| Crystal | Space group | Theory | Result |
|---|---|---|---|
| AgNaH2SeS | P-3m1, trigonal | ML-r²SCAN | optical permittivity ε_opt 4.18 |
| NaRb2Sb3O9 | R3, rhombohedral | ML-r²SCAN | electronic contribution to the dielectric constant from r2SCAN 3.11 |
| La3TaO7 (lanthanum tantalum oxide) | C2221, orthorhombic | ML-HSE06 | optical permittivity ε_opt 4.10 |
| Gd2CdSe4 (gadolinium cadmium selenide) | Fd-3m, cubic | ML-r2SCAN and r2SCAN+rVV10 | optical permittivity ε_opt 6.67 |
| Na6O9Se2 | Fm-3m, cubic | ML-HSE06 | optical permittivity ε_opt 2.34 |
| lanthanum borate | C2/c, monoclinic | ML-r²SCAN | optical permittivity ε_opt 3.58 |
| La16Ir15SbO48 | P-1 | ML-HSE06 | optical permittivity ε_opt 6.15 |
| MgBe2O3 (magnesium beryllium oxide) | Imm2, orthorhombic | ML-r²SCAN | electronic contribution to the dielectric constant from r2SCAN 2.94 |
| Zr3SiO8 | Pmmm, orthorhombic | ML-r²SCAN | electronic contribution to the dielectric constant from r2SCAN 4.69 |
| CdI (cadmium iodide) | P-3m1, trigonal | ML-r²SCAN | electronic contribution to the dielectric constant from r2SCAN 5.05 |
| MgO2F2 | C2/m, monoclinic | ML-r2SCAN and HSE06 | optical permittivity ε_opt 1.86 |
| Cu3Be2B3S8 | P2221 | ML-r²SCAN | electronic contribution to the dielectric constant from r2SCAN 6.76 |
| Ra4Nb2O9 (radium niobium oxide) | P321, trigonal | ML-HSE06 | optical permittivity ε_opt 3.72 |
| SnCl4 | I4/mmm | ML-r2SCAN and r2SCAN+rVV10 | optical permittivity ε_opt 3.10 |
| RbNaNi3F8 | C2/m | ML-r²SCAN | optical permittivity ε_opt 2.27 |
| Hg2Cd2Mg5Ba2Te11 | P-1, triclinic | ML-HSE06 | optical permittivity ε_opt 6.49 |
| KTlBr4 (potassium thallium bromide) | I-4, tetragonal | ML-r²SCAN | electronic contribution to the dielectric constant from r2SCAN 3.48 |
| BeCaB2O5 | P21/c, monoclinic | ML-r²SCAN | optical permittivity ε_opt 2.87 |
| CoSi3P3 | Cm, monoclinic | ML-r²SCAN | electronic contribution to the dielectric constant from r2SCAN 16.3 |
| LaNiSb | F-43m | ML-r²SCAN | electronic contribution to the dielectric constant from r2SCAN 18.5 |
| Gd7Mo3O13Cl | P21/c, monoclinic | ML-r2SCAN+U and HSE06 | optical permittivity ε_opt 5.10 |
| RaV2O6 (radium vanadium oxide) | P21/c, monoclinic | ML-HSE06 | optical permittivity ε_opt 4.62 |
| magnesium dichloride | R-3m, rhombohedral | ML-r2SCAN+U+rVV10 and HSE06 | optical permittivity ε_opt 2.77 |
| CdRb2SiTe2Se2 | Fmm2, orthorhombic | ML-r2SCANh | optical permittivity ε_opt 4.84 |